These calculated values have been blurred a little, so none is exact

polar orthorhombic HfO$_{2}$, nickel diffusing interstitially, q = 0 | approximate DFT (r2SCAN) | migration barrier (along [0 0 1]): 1.03 eV
α-Al2O3 [R-3c], Ti on Al's site next to Zr on Al's site | approximate hybrid DFT (HSE06) | binding energy (positive if they attract) (Ti_Al(0) + Zr_Al(0) → Ti_Al–Zr_Al(0)): 1.62 eV